compound; space group; theory; lowest Drude plasma frequency [eV]
GaSn₃Sr₂Zn₄; P4̄m2; ML-r²SCAN; 1.93
MnRhS₄Ti; Cm; ML-r²SCAN; 1.05
Ir3CrAl3; R-3; ML-r²SCAN; 2.05
In₅Nd₂O₅Sn₂Tb; Pmm2; ML-r2SCAN+rVV10; 0.56